formula & theory & remark & estimated Tauc-plot optical bandgap [eV] \\
\hline
amorphous 45.4In$_{2}$O$_{3}$·32.4Ga$_{2}$O$_{3}$·7.4Lu$_{2}$O$_{3}$·14.8HfO$_{2}$ & ML-r2SCAN with HSE06's shift & a learned potential made the glass; this method failed a lab check & 2.80 \\
amorphous 37.6MgO·18.8B$_{2}$O$_{3}$·15.4P$_{2}$O$_{5}$·28.2SiO$_{2}$ & ML-r2SCAN with HSE06's shift & a learned potential made the glass; this method failed a lab check & 7.16 \\
amorphous 63TeO$_{2}$·37TiO$_{2}$ & ML-r2SCAN with HSE06's shift & a learned potential made the glass; this method failed a lab check & 3.57 \\
amorphous Sn79Au21 oxide & ML-r2SCAN with HSE06's shift & a learned potential made the glass; this method failed a lab check & 2.27 \\
amorphous As$_{44}$Se$_{26}$S$_{30}$ & ML-r2SCAN with HSE06's shift & a learned potential made the glass; this method failed a lab check & 1.73 \\
amorphous 81SnO$_{2}$·13.7Ga$_{2}$O$_{3}$·5.4In$_{2}$O$_{3}$ & ML-r2SCAN with HSE06's shift & a learned potential made the glass; this method failed a lab check & 2.31 \\
amorphous 91.3GeO$_{2}$·7.6Bi$_{2}$O$_{3}$·1.1P$_{2}$O$_{5}$ & ML-r2SCAN with HSE06's shift & a learned potential made the glass; this method failed a lab check & 4.73 \\
amorphous Si$_{0.89}$Mg$_{0.11}$O$_{0.738}$N$_{0.768}$ & ML-r2SCAN with HSE06's shift & a learned potential made the glass; this method failed a lab check & 5.13 \\
amorphous 48.5Al$_{2}$O$_{3}$·24.6SiO$_{2}$·21.5BaO·5.4Y$_{2}$O$_{3}$ & ML-r2SCAN with HSE06's shift & a learned potential made the glass; this method failed a lab check & 5.94 \\
amorphous 62.6HfO$_{2}$·34.9TiO$_{2}$·2.6Ta$_{2}$O$_{5}$ & ML-r2SCAN with HSE06's shift & a learned potential made the glass; this method failed a lab check & 4.27 \\
amorphous 92.5TeO$_{2}$·7.5Nb$_{2}$O$_{5}$ & ML-r2SCAN with HSE06's shift & a learned potential made the glass; this method failed a lab check & 3.54 \\
amorphous 56.5HfO$_{2}$·29.3SrO·9.4MgO·4.7Al$_{2}$O$_{3}$ & ML-r2SCAN with HSE06's shift & a learned potential made the glass; this method failed a lab check & 5.52 \\
amorphous Si$_{0.79}$Sc$_{0.21}$O$_{0.776}$N$_{0.746}$ & ML-r2SCAN with HSE06's shift & a learned potential made the glass; this method failed a lab check & 4.49 \\
amorphous Zr53Mg47 oxide & ML-r2SCAN with HSE06's shift & a learned potential made the glass; this method failed a lab check & 5.31 \\
amorphous Sb6Bi5Se89 & ML-r2SCAN with HSE06's shift & a learned potential made the glass; this method failed a lab check & 1.29 \\
amorphous 54TiO$_{2}$·24GeO$_{2}$·22SiO$_{2}$ & ML-r2SCAN with HSE06's shift & a learned potential made the glass; this method failed a lab check & 4.41 \\